Surrogate-model predictions

## Pm-3m TmTl(110) on Fd-3m LuRh2(111)
ML-estimated r2SCAN+rVV10 results
work of separation: 3.32 J/m²

## cubic Cs (110) on top of cubic YPt₂ (110)
ML-estimated r2SCAN+rVV10 results
work of separation: 0.82 J/m²

## orthorhombic RuAl₂ (001) on top of cubic RbF (100)
ML-estimated r2SCAN+rVV10 results
work of separation: 0.41 J/m²

## tetragonal Sn (100) on top of orthorhombic YCuS₂ (100)
ML-estimated r2SCAN+rVV10 results
remark: this method failed a lab check: work of separation
work of separation: 0.49 J/m²

## Fd-3m SrPd2(100) on Pmc21 AlInN2(100) [wurtzite (11-20)]
ML-estimated r2SCAN+rVV10 results
remark: this method failed a lab check: work of separation
work of separation: 2.16 J/m²

## Pm-3m TmAu(110) on P63mc PbI2(0001)
ML-estimated r2SCAN+rVV10 results
remark: this method failed a lab check: work of separation
work of separation: 0.73 J/m²

## orthorhombic Ni₂Ge (100) on top of tetragonal Nb₅Te₄ (110)
ML-estimated r2SCAN+rVV10 results
work of separation: 1.72 J/m²

## cubic Ge (100) on top of tetragonal Sr₂ZnN₂ (001)
ML-estimated r2SCAN+rVV10 results
work of separation: 1.84 J/m²

## tetragonal Ti₄O₅ (001) on top of tetragonal Mo₂N (001)
ML-estimated r2SCAN+rVV10 results
work of separation: 3.53 J/m²

## trigonal Ni₂In₃ (011̄1) on top of monoclinic CuAl (112̄)
ML-estimated r2SCAN+rVV10 results
work of separation: 2.25 J/m²

## cubic TiC (100) on top of orthorhombic Ga (111)
ML-estimated r2SCAN+rVV10 results
work of separation: 1.73 J/m²

## monoclinic Pt₆Si₅ (001) on top of orthorhombic SrY₂O₄ (100)
ML-estimated r2SCAN+rVV10 results
remark: this method failed a lab check: work of separation
work of separation: 1.72 J/m²

## P63/mmc NiSb(0001) on P42/nmc Nb4O5(101)
ML-estimated r2SCAN+rVV10 results
work of separation: 2.62 J/m²

## cubic LaPd₃ (111) on top of orthorhombic Ni₂Ge (001)
ML-estimated r2SCAN+rVV10 results
work of separation: 3 J/m²

## Pa-3 PdSb2(111) on R-3m RbTbS2(10-14)
ML-estimated r2SCAN+rVV10 results
remark: this method failed a lab check: work of separation
work of separation: 0.92 J/m²

## tetragonal KInTe₂ (110) on top of cubic BaSnO₃ (100)
ML-estimated r2SCAN+rVV10 results
work of separation: 0.91 J/m²

## P6/mmm LaZn5(0001) on Pm-3m TbHg(111)
ML-estimated r2SCAN+rVV10 results
work of separation: 2.53 J/m²

## cubic Au (100) on top of tetragonal MgSb₂O₆ (001)
ML-estimated r2SCAN+rVV10 results
remark: this method failed a lab check: work of separation
work of separation: 1.37 J/m²

## cubic Pd₃Sn (110) on top of cubic Fe (100)
ML-estimated r2SCAN+rVV10 results
work of separation: 3.54 J/m²

## Immm LiC(101) on P-4m2 AlInP2(100) [zincblende (110)]
ML-estimated r2SCAN+rVV10 results
work of separation: 0.67 J/m²

## monoclinic Y₂SiO₅ (111̄) on top of tetragonal LaCuOSe (101)
ML-estimated r2SCAN+rVV10 results
work of separation: 1.33 J/m²

## tetragonal CuGaTe₂ (110) on top of cubic K₂S (110)
ML-estimated r2SCAN+rVV10 results
work of separation: 0.49 J/m²

## orthorhombic Pd₇Se₄ (110) on top of hexagonal Cd (101̄0)
ML-estimated r2SCAN+rVV10 results
work of separation: 2.08 J/m²

## Pmmn Cu3Al(021) on P63/mmc Be(10-11)
ML-estimated r2SCAN+rVV10 results
work of separation: 3.1 J/m²

## F-43m GaSb(110) on P42/mnm GeO2(110)
ML-estimated r2SCAN+rVV10 results
work of separation: 0.87 J/m²

## hexagonal MoN (101̄0) on top of cubic BaS (100)
ML-estimated r2SCAN+rVV10 results
remark: this method failed a lab check: work of separation
work of separation: 0.91 J/m²

## hexagonal Sc₅Ge₃ (0001) on top of hexagonal Ti₂AlN (0001)
ML-estimated r2SCAN+rVV10 results
work of separation: 3.61 J/m²

## tetragonal Ta₃B₂ (110) on top of tetragonal BaHCl (101)
ML-estimated r2SCAN+rVV10 results
remark: this method failed a lab check: work of separation
work of separation: 1.47 J/m²

## cubic Au (110) on top of tetragonal AlGaAs₂ (001) [zincblende (100)]
ML-estimated r2SCAN+rVV10 results
remark: this method failed a lab check: work of separation
work of separation: 1.5 J/m²

## R-3m Pt3Te4(0001) on F-43m InP(111)B
ML-estimated r2SCAN+rVV10 results
remark: this method failed a lab check: work of separation
work of separation: 0.49 J/m²

## hexagonal Ti₂GaN (0001) on top of tetragonal CoSn₂ (101)
ML-estimated r2SCAN+rVV10 results
work of separation: 3.71 J/m²

## Fm-3m Pb(100) on F-43m GaN(110)
ML-estimated r2SCAN+rVV10 results
remark: this method failed a lab check: work of separation
work of separation: 0.93 J/m²